Task: estimate the ML-r2SCAN+rVV10 result for CaTa₂O₅(OH)₂ (Amm2) (at 300 K).
Answer: isotope-pure lattice thermal conductivity (LTC) 5 W m-1 K-1

Task: estimate the ML-HSE06 + spin-orbit coupling result for the AlAs₀.₂₅P₀.₇₅/GaAs interface, strained to InP (001) (remark: this method failed a lab check).
Answer: barrier height for holes going from AlAs₀.₂₅P₀.₇₅ to GaAs -0.7 eV

Q: What does ML-r2SCAN+rVV10 give for LiCaN (Pnma)?
A: The electron effective mass is 0.4 m₀.

Q: What does ML-r2SCAN+rVV10 give for amorphous Nb₁₆.₇Ti₁₁.₅Al₂.₈O₆₉ (remark: a learned potential made the glass)?
A: The dens. is 4.2 g/cm3.

Task: estimate the ML-DFT-r2SCAN result for a (102) slab of Sr₁₀Sm₁₅Zn₄Ga₆Sb₂Pb₃ (I4̄2m).
Answer: vacuum work function 3.0 eV

Task: estimate the ML-DFT-HSE06 result for a Se-for-Cl substitution (SeCl) in actinium trichloride (P6₃/m) (remark: further charges may be stable).
Answer: (-1/0) charge transition level above the VBM 2.8 eV

Q: What does ML-r2SCAN+U on a learned potential's paths give for interstitial O (Oᵢ) diffusion in MnPtO₂ (R3̄m) (path: the easiest)?
A: The migration energy ΔEm is 1.1 eV.

Q: What does ML-DFT-HSE06 give for a (0001) slab of Ag₂VO₃F (P3̄) (from the bulk band edges)?
A: The E_vac − E_VBM is 7.4 eV.

Task: estimate the ML-r2SCAN+rVV10 with HSE06 band edges result for AgMg(110) on BN(0001) (layered boron nitride structure).
Answer: n-SBH 2.8 eV

Task: estimate the ML-DFT-r2SCAN result for BaCaGaGe (Cm).
Answer: elastic shear modulus 24 GPa

Q: What does ML-r2SCAN with HSE06 band edges give for Si(111) contacted by NbN (remark: this method failed a lab check)?
A: The n-SBH is 0.5 eV.

Q: What does ML-HSE06 + spin-orbit coupling give for the In₀.₆₂₅Ga₀.₃₇₅As₀.₅P₀.₅/Al₀.₃₇₅Ga₀.₆₂₅As₀.₆₂₅Sb₀.₃₇₅ interface, strained to InP (001) (remark: this method failed a lab check)?
A: The barrier height for electrons going from In₀.₆₂₅Ga₀.₃₇₅As₀.₅P₀.₅ to Al₀.₃₇₅Ga₀.₆₂₅As₀.₆₂₅Sb₀.₃₇₅ is 0.6 eV.

Q: What does ML-DFT-r2SCAN give for a (210) slab of FeCoAs₂ (Pnma)?
A: The specific surface energy is 1.2 J/m^2.

Q: What does ML-HSE06 + spin-orbit coupling give for the Hg₀.₀₆₂₅Zn₀.₉₃₇₅Se/Al₀.₈₇₅Ga₀.₁₂₅As interface, strained to GaAs (001) (remark: this method failed a lab check)?
A: The barrier height for holes going from Hg₀.₀₆₂₅Zn₀.₉₃₇₅Se to Al₀.₈₇₅Ga₀.₁₂₅As is -0.4 eV.

Task: estimate the ML-DFT-r2SCAN result for a (211) slab of Ni₂Pt (I4/mmm).
Answer: specific surface energy 2.1 J/m^2

Q: What does ML-DFT-r2SCAN give for Ga₂CN (P4̄m2)?
A: The K0 is 165 GPa.

Q: What does ML-DFT-r2SCAN give for ZrNiIr (P4₃22)?
A: The resistivity ρ at 300 K is 41 μΩ-cm.

Q: What does ML-r2SCAN+rVV10 with HSE06 band edges give for the 1L-WSSe (Se side down)/Y(101̄0) interface (remark: this method failed a lab check)?
A: The n-SBH is 0.7 eV.

Q: What does ML-r2SCAN+rVV10 give for the (001) surface of AsBi3O7 (P-1)?
A: The specific surface energy is 0.5 J/m^2.

Task: estimate the ML-r2SCAN with HSE06 band edges result for Fe on Dy's site in A-type Dy2O3 (in the growth that favours it most) (remark: further charges may be stable).
Answer: midgap formation energy 1.4 eV

Task: estimate the ML-DFT-r2SCAN result for amorphous cobalt-tungsten-zirconium-boron (74 at.% Co, 11 at.% W, 8 at.% Zr and 7 at.% B) (remark: a learned potential made the glass).
Answer: formation energy per atom (E_form) 0.1 eV/atom

Task: estimate the ML-r2SCAN+rVV10 result for K₃CuO₂F₂ (Cmcm).
Answer: formation enthalpy -2.0 eV/atom

Task: estimate the ML-DFT-r2SCAN result for Hf₅ZrPd₂Au₈ (Pmm2).
Answer: plasma frequency ωp 3.4 eV

Task: estimate the ML-HSE06 + spin-orbit coupling result for the Ge/Si₀.₉₃₇₅Ge₀.₀₆₂₅ interface, strained to GaAs (001) (remark: this method failed a lab check).
Answer: barrier height for holes going from Ge to Si₀.₉₃₇₅Ge₀.₀₆₂₅ 0.6 eV

Q: What does ML-r2SCAN+rVV10 give for Sr₂Cd₂Te₃IBr₂ (C2/c)?
A: The hole effective mass mp* is 1.7 m₀.

Q: What does ML-r2SCAN+rVV10 give for Ac₂Sn₂Ge₅I₂Br₁₂ (P6₃/mmc)?
A: The hole effective mass mp* is 1.0 m₀.

Task: estimate the ML-DFT-r2SCAN result for NbNi3 on BP(001).
Answer: interface energy per unit area 1.2 J/m^2

Q: What does ML-DFT-r2SCAN give for HfBi (P6₃/mmc)?
A: The plasma frequency ωp is 3.1 eV.

Task: estimate the ML-r2SCAN on a learned potential's paths result for Fe migration by the vacancy mechanism in Fe2Hf2O7 (Fd-3m) (charge: 3, path: the easiest).
Answer: migration energy ΔEm 1.6 eV

Q: What does ML-DFT-r2SCAN give for TiNb₂In (P4/mmm)?
A: The plasma frequency ωp is 4.0 eV.

Q: What does ML-r2SCAN+rVV10 with HSE06 band edges give for Sb on Sn's site in Mg2Sn2As3P (C2) (in the growth that favours it most) (remark: further charges may be stable)?
A: The midgap formation energy is 0.9 eV.

Q: What does ML-r2SCAN+rVV10 give for Rb₄ZnSb₂ (R3̄m)?
A: The K0 is 13 GPa.